None of the values below was calculated or measured; each is a machine-learned estimate of what the named method would yield. Some random noise has been added.

For a system consisting of the nearest-neighbour configuration of a substitutional Al atom and the Cl_i defect in germanium, the ML-HSE06 defect binding energy (pair and separate parts all uncharged, positive means bound) is about 1.07 eV.
Based on ML-HSE06, the pair binding energy (neutral charge states, negative if unbound) for an extra Al atom between lattice sites as a nearest neighbour of the Ni interstitial in Si (Fd-3m) is estimated at about 1.0 eV.
Our ML-HSE06 estimate of the interstitial detachment energy (cost of moving the added interstitial far from the cluster, all species neutral) for a monovacancy with four B substituted in its first shell in Si after capturing an interstitial Li atom is 2.0 eV.
Question: For an extra Ag atom between lattice sites trapped by a cluster of three Sn substituted next to a vacancy in Si (Fd-3m), what is the interstitial binding energy (relative to the existing neutral cluster and a distant neutral interstitial, positive if bound) in ML-HSE06? Answer: 2.40 eV.
The ML-HSE06 value of the defect-pair binding energy for a single Fe interstitial and an extra Mn atom between lattice sites on neighbouring sites in SiGe, ordered as zinc blende (the real alloy is random) (remark: all defects neutral) is 0.9 eV.
In the ML-HSE06 description of the complex formed when an interstitial Zr atom joins the dopant-decorated vacancy Ga2V in Ge, the interstitial detachment energy (cost of moving the added interstitial far from the cluster, all species neutral) is 2.96 eV.
Checked the ML-HSE06 neutral complex binding energy for SiGe, ordered as zinc blende (the real alloy is random) with Ru at an interstitial site sitting right next to an extra Ni atom between lattice sites and got 1.19 eV.
We consider Zn occupying one Ge site paired with substitutional Li on the Ge site at nearest-neighbour distance in SiGe, for which the ML-HSE06 pairing energy (isolated neutral defects minus neutral pair, positive if bound) is 0.71 eV.
Using ML-HSE06, we find that the trapping energy (energy released when the neutral cluster binds one more neutral interstitial) for the complex formed when a single Co interstitial joins a vacant site bordered by four Sb in substitutional positions in silicon is 1.57 eV.
For the nearest-neighbour configuration of one B atom in place of a host Si atom and Bi substituting for Si in SiGe, ordered as zinc blende (the real alloy is random), the binding energy (drop in energy from two distant neutral defects to one neutral pair) at the ML-HSE06 level of theory is 1.35 eV.
[ML-HSE06] The binding energy (drop in energy from two distant neutral defects to one neutral pair) for an interstitial Ag atom as a nearest neighbour of Y at a site normally held by Ge in SiGe, ordered as zinc blende (the real alloy is random) is 2.8 eV.
The entry for an extra Na atom between lattice sites directly beside interstitial Co in silicon records the ML-HSE06 pair dissociation energy (energy needed to split the neutral pair into isolated neutral defects) as 1.27 eV.
The table lists the ML-HSE06 attachment energy (one extra neutral interstitial joining a neutral cluster, positive if bound) for the vacancy-dopant cluster In4V in Ge with one Na atom in an interstitial position attached as 0.9 eV.
Based on ML-HSE06, the trap binding energy (last interstitial only, all species neutral, positive if trapped) for the defect in Ge (Fd-3m) made by adding a single S interstitial to a vacant site bordered by two As in substitutional positions is estimated at 2.46 eV.
The pair binding energy that ML-HSE06 assigns to Ca on the Si sublattice paired with the B_i defect at nearest-neighbour distance in Si (remark: all defects neutral) is about 3.35 eV.
For the 1NN complex of a single Ni atom replacing Si with the S interstitial in SiGe (F-43m), the ML-HSE06 neutral complex binding energy is 1.15 eV.
The ML-HSE06 value of the pair binding strength (energy by which the neutral pair lies below its separate neutral constituents) for Zr at an interstitial site paired with Ga substituting for Ge at nearest-neighbour distance in SiGe is 1.6 eV.
